Machine-learning estimates, not calculations

4H-carborundum, nearest-neighbor N_i–Be_Si pair
functional: ML-estimated HSE06 hybrid DFT
E_b (E_F at the CBM, isolated defects minus complex): -0.14 eV

gallium mononitride (GaN), nearest-neighbor V_N–F_N pair
functional: ML-HSE06 hybrid DFT
E_b (neutral pair from neutral constituents, isolated defects minus complex): 0.84 eV

HfZrO4 (Pc), P on Hf's site next to P on Zr's site, an ordered alloy
functional: ML-HSE06 hybrid DFT
remark: shallow levels aren't counted
trap level E_t − E_v (4-/6-): 5.35 eV

elemental silicon (Si), nearest-neighbor Fe_i–As_Si pair
functional: ML-HSE06 hybrid DFT
E_b (E_F at the CBM, isolated defects minus complex): 0.09 eV

alpha-quartz silicon(IV) oxide, nearest-neighbor V_O–Li_Si pair
functional: ML-estimated HSE06 hybrid DFT
E_b (Li_Si^0 + V_O^2+ → (Li_Si-V_O)^2+, isolated defects minus complex): 2.98 eV

monoclinic hafnium(IV) oxide (P2_1/c), nearest-neighbor O_i–Li_Hf pair
functional: ML-HSE06 hybrid DFT
E_b (Li_Hf^3- + O_i^0 → (Li_Hf-O_i)^3-, isolated defects minus complex): 0.8 eV

corundum (aluminum(III) oxide), nearest-neighbor Li_Al–Be_Al pair
functional: ML-estimated HSE06 hybrid DFT
E_b (neutral pair from neutral constituents, isolated defects minus complex): 0.93 eV

rhombohedral lanthanum aluminium oxide (R-3c), nearest-neighbor Mn_Al–Ca_La pair
functional: ML-HSE06 hybrid DFT
E_b (neutral pair from neutral constituents, isolated defects minus complex): 1.84 eV

bixbyite In2O3 (Ia-3), Ga on O's site next to Ti on In's site
functional: surrogate HSE06 hybrid DFT
E_b (Ga_O^5+ + Ti_In^+ → (Ga_O-Ti_In)^6+, isolated defects minus complex): -0.81 eV

beta-trisilicon tetranitride, nearest-neighbor Te_N–P_N pair
functional: estimated HSE06 hybrid DFT
remark: shallow levels aren't counted
trap level E_t − E_v (-/3-): 5.66 eV

2H-moly disulfide, nearest-neighbor Se_S–K_Mo pair
functional: surrogate HSE06 hybrid DFT
E_b (K_Mo^2- + Se_S^0 → (K_Mo-Se_S)^2-, isolated defects minus complex): 0.08 eV